monolayer HfS2 on Cu(111) by ML-r2SCAN+rVV10 with HSE06 band edges (remark: this method failed a lab check) => Schottky barrier height for electrons 0.3 eV
PbSc4N3 (P63/mmc, hexagonal) by ML-r2SCAN meta-GGA => formation energy per atom -1.8 eV atom⁻¹
fcc gold, dilute Cu solute by ML-r2SCAN meta-GGA => solution energy relative to the elemental solute 0.0 eV
Ca3SiP3 (R-3, rhombohedral) by ML-r2SCAN meta-GGA => isotope-pure κph at room temperature, averaged over directions (BTE, r2SCAN) 5 W/(m·K)
nickel containing dissolved cadmium at 500 kelvin by ML-r2SCAN meta-GGA => intergranular segregation free energy -0.7 eV
La4YSn3 (I4/mcm, tetragonal), (110)-oriented surface by ML-r2SCAN meta-GGA => γ_surf 0.9 J m-2
bismuth telluride (Bi2Te3) (R3m, rhombohedral), 300 K by ML-r2SCAN+rVV10 => isotope-pure lattice thermal conductivity (LTC) 1.6 W/(m·K)
ordered Hf0.75Zr0.25N (Pc, monoclinic) by ML-GGA-PBEsol => room-temperature resistivity 15 micro-ohm cm
NaBa2PuO6 (Fm-3m, cubic) by ML-r2SCAN meta-GGA => shear modulus 43 GPa
Rb2LiTiSb3As3 (C2/c, monoclinic) by ML-r2SCAN+rVV10 => electron effective mass 1.0 m0
Fe6Ni12Sn5Ge3C (Cm, monoclinic) by ML-r2SCAN meta-GGA => ωp 2.6 eV
Na3BaO4 (I4/mmm) by ML-r2SCAN+U => predicted band gap 0.3 eV
amorphous germanium aluminum oxynitride (Ge0.6Al0.4O1.332N0.312) by an ML model of a learned potential => density (d) 3.5 g/cm3
TlGa15Bi8Sn8 (P-6) by ML-r2SCAN+rVV10 => K0 47 GPa
Sr4Hf2TaMn3N9 (Pma2), at 300 K by ML-r2SCAN meta-GGA => isotope-pure lattice thermal conductivity (LTC) 4 W/(m·K)
K2ZnO4 (C2/c, monoclinic), (20-1)-oriented surface by ML-r2SCAN meta-GGA => r2SCAN Ead(NH3) -0.9 eV
Cu2Mo2Te5 (P312, trigonal) by ML-GGA-PBEsol => room-temperature resistivity 114 micro-ohm cm
amorphous silicon strontium oxynitride (Si0.84Sr0.16O0.235N1.07) by ML-r2SCAN+rVV10 (remark: a learned potential made the glass) => E-modulus 169 GPa
Sr2ZrTeO7 (P1) by ML-r2SCAN meta-GGA => static dielectric constant ε0 17
NbNi4P16 (Cc, monoclinic) by ML-r2SCAN meta-GGA => shear modulus 84 GPa
TaAl3 on O-terminated diamond(001) by ML-r2SCAN with HSE06 band edges (remark: this method failed a lab check) => Schottky barrier height for electrons 3.1 eV
cobalt containing dissolved barium at 500 kelvin by ML-r2SCAN meta-GGA => intergranular segregation free energy -2.2 eV
CuScSeO (I212121, orthorhombic) by ML-r2SCAN meta-GGA => shear modulus 29 GPa
LiAgThTe3 (Cmcm) by ML-r2SCAN meta-GGA => r2SCAN electronic dielectric constant 9
Cs4LiBe6AlSe10 (Pmmn, orthorhombic), migration of the Li interstitial, ion charge: 1, path: the easiest by ML-r2SCAN on a learned potential's paths => migration energy ΔEm 0.4 eV
K2Zn2AsP (P-6m2, hexagonal) by ML-HSE06 hybrid DFT => predicted band gap 1.4 eV
BiSbOF4 (Pc) by ML-r2SCAN+rVV10 => hole effective mass mh* 3.1 m0
Fm-3m ZrN(100) on a Pmc21 AlInN2(010) [wurtzite (10-10)] substrate, lattice match 2 by ML-r2SCAN+rVV10 with HSE06 band edges (remark: this method failed a lab check) => Schottky barrier height for electrons 0.5 eV
Ba2ZnUO6 (Fm-3m) by ML-r2SCAN+rVV10 => K0 129 GPa
SrCa2Ag (Cmcm) by ML-r2SCAN meta-GGA => K0 21 GPa
K3MnH5 (I4/mcm, tetragonal) by ML-r2SCAN meta-GGA (remark: without LO-TO splitting) => highest-frequency Γ mode without LO–TO splitting 1436 cm-1
K3MgHP2O8 (P-1, triclinic), (101)-oriented surface, from the bulk band edges by ML-r2SCAN meta-GGA => ionization potential (IP) 5.3 eV